Formula & Symmetry & Method & Work function [eV] \\
\hline
Ge₂Ag₂N (0001) surface & No. 166 & ML-vdW-DF-cx & 4.4 \\